Learned estimates of DFT results for materials that may not exist (not simulated directly)

crystal & symmetry & system & method & ionization potential [eV] \\
\hline
BNOSr(011) surface & P2_1/c & from the bulk band edges & ML-r2SCAN & 4.17 \\